Estimated by a model fitted to DFT

{"compound": "Fm-3m LaBi(100) on Pm-3m Mg3NF3(100)", "method": "ML-estimated r²SCAN+rVV10", "remark": "this method failed a lab check: work of separation", "W_sep [J m-2]": 0.48}
{"compound": "ZrTe3(10-1)/PtO2(010) junction", "method": "ML-estimated r²SCAN+rVV10", "remark": "this method failed a lab check: work of separation", "W_sep [J m-2]": 1.57}
{"compound": "Pnma Ru2Si(010) on I41/amd LuVO4(110)", "method": "ML-estimated r²SCAN+rVV10", "remark": "this method failed a lab check: work of separation", "W_sep [J m-2]": 1.09}
{"compound": "Pm-3m YAg(110) on F-43m ZnSe(110)", "method": "ML-estimated r²SCAN+rVV10", "remark": "this method failed a lab check: work of separation", "W_sep [J m-2]": 1.67}
{"compound": "Pna21 BiInO3(100) on Pnma LaScO3(100)", "method": "ML-estimated r²SCAN+rVV10", "W_sep [J m-2]": 2.56}
{"compound": "LaCd(100)/Sr3As4(110) junction", "method": "ML-estimated r²SCAN+rVV10", "remark": "this method failed a lab check: work of separation", "W_sep [J m-2]": 2.19}
{"compound": "FeAl6(001)/Sr(0001) junction", "method": "ML-estimated r²SCAN+rVV10", "W_sep [J m-2]": 1.83}
{"compound": "PrMg(100)/Na(100) junction", "method": "ML-estimated r²SCAN+rVV10", "W_sep [J m-2]": 0.68}
{"compound": "TaO2(110)/LiTl(110) junction", "method": "ML-estimated r²SCAN+rVV10", "W_sep [J m-2]": 1.14}
{"compound": "I4/mmm NbPd3(001) on Fd-3m LuRh2(100)", "method": "ML-estimated r²SCAN+rVV10", "W_sep [J m-2]": 4.52}
{"compound": "Sb(0001) bonded to Li2O(110) (antifluorite structure)", "method": "ML-estimated r²SCAN+rVV10", "remark": "this method failed a lab check: a work of adhesion's change between two substrates", "W_sep [J m-2]": 0.29}
{"compound": "P63/mmc NiSb(10-10) on I-4 Zr3Te(101)", "method": "ML-estimated r²SCAN+rVV10", "W_sep [J m-2]": 2.4}
{"compound": "WS2(0001)/BaAgSb(0001) junction", "method": "ML-estimated r²SCAN+rVV10", "W_sep [J m-2]": 0.47}
{"compound": "Ni(111)/InAs(100) junction", "method": "ML-estimated r²SCAN+rVV10", "remark": "this method failed a lab check: work of separation", "W_sep [J m-2]": 2.21}
{"compound": "CuAu3(111)/ScAlN2(100) [wurtzite (11-20)] junction", "method": "ML-estimated r²SCAN+rVV10", "remark": "this method failed a lab check: work of separation", "W_sep [J m-2]": 1.67}
{"compound": "Ni2Si(001)/MoC(10-10) junction", "method": "ML-estimated r²SCAN+rVV10", "W_sep [J m-2]": 4.21}
{"compound": "P63/mmc Dy(0001) on P63/mmc Ti2AlN(0001)", "method": "ML-estimated r²SCAN+rVV10", "W_sep [J m-2]": 3.21}
{"compound": "HfIr3(100)/TaC(100) junction", "method": "ML-estimated r²SCAN+rVV10", "W_sep [J m-2]": 4.11}
{"compound": "I4/mmm TiAl3(101) on Im-3m Ta(100)", "method": "ML-estimated r²SCAN+rVV10", "W_sep [J m-2]": 3.97}
{"compound": "cubic La(100)/La2Zr2O7(110) junction", "method": "ML-estimated r²SCAN+rVV10", "remark": "this method failed a lab check: work of separation", "W_sep [J m-2]": 1.48}
{"compound": "Hf2Ge(112)/Ti5Al2C3(0001) junction", "method": "ML-estimated r²SCAN+rVV10", "W_sep [J m-2]": 3.93}
{"compound": "Pm-3m LaZn(111) on P63mc GaN(10-10)", "method": "ML-estimated r²SCAN+rVV10", "remark": "this method failed a lab check: work of separation", "W_sep [J m-2]": 2.18}
{"compound": "Rh(100)/tetragonal BaTiO3(100) junction", "method": "ML-estimated r²SCAN+rVV10", "remark": "this method failed a lab check: work of separation", "W_sep [J m-2]": 1.89}
{"compound": "Sc5Ge3(0001)/SrF2(111) junction", "method": "ML-estimated r²SCAN+rVV10", "remark": "this method failed a lab check: work of separation", "W_sep [J m-2]": 0.83}